Estimates, from a fitted model

# ML-estimated Debye temperature [K]; ML-estimated formation enthalpy per atom [eV/atom]; ML-estimated melting point [K]; ML-estimated shear modulus [GPa]; ML-estimated highest zone-centre phonon frequency [cm⁻¹]
CaAlAu: 249 -0.67 1389 31 285
HgSSe2Sr2: 203 -1.62 1357 22 276
W5GaB2: 400 -0.20 2421 150 586
SbP: 253 -0.04 916 28 307
Ni6Ge6Pt: 350 -0.34 1137 62 301
Co(SnAs)3: 278 -0.17 920 42 245
BaYCuAuO5: 335 -2.09 1670 49 673
KS2: 213 -0.80 628 7.9 516